# Properties predicted by machine learning for known or invented materials

We ran ML-DFT-r2SCAN on La5Ge2Sb (space group I4/mcm) and found that its rigidity modulus is 25.8 GPa. When Zr$_3$Ni$_4$Ge$_3$O$_{16}$ (space group I4/mmm) is calculated with ML-DFT-r2SCAN, the rigidity modulus is 87 GPa. We ran ML-DFT-r2SCAN on Mg$_3$IrZn$_2$ (space group P2/m) and found that its rigidity modulus is 39.3 GPa. We ran ML-r2SCAN+rVV10 on ScIn$_{17}$N$_{18}$ (space group Cmcm) and found that its rigidity modulus is 65 GPa. We ran ML-DFT-r2SCAN on Hf$_{15}$Al$_7$Zn$_3$In$_6$Au$_2$ (space group I4/mmm) and found that its rigidity modulus is 61 GPa. When Ni6RuZn (space group Fm-3m) is calculated with ML-DFT-r2SCAN, the rigidity modulus is 99 GPa. When BaBi$_6$V$_4$O$_{20}$ (space group P$\bar{1}$) is calculated with ML-DFT-r2SCAN, the rigidity modulus is 29.9 GPa. We ran ML-DFT-r2SCAN on Au$_2$GeBi$_2$ (space group P$\bar{1}$) and found that its rigidity modulus is 14.6 GPa. When Sc$_2$IrO$_6$ (space group P2$_1$/c) is calculated with ML-DFT-PBEsol, the rigidity modulus is 58 GPa. When Y$_2$VGa$_2$ (space group C2/m) is calculated with ML-DFT-r2SCAN, the rigidity modulus is 46.1 GPa. When In$_2$Ti$_5$N$_3$ (space group R$\bar{3}$m) is calculated with ML-DFT-r2SCAN, the rigidity modulus is 108 GPa. When Sr$_3$La$_2$YAl$_3$O$_{12}$ (space group Imma) is calculated with ML-r2SCAN+rVV10, the rigidity modulus is 95 GPa.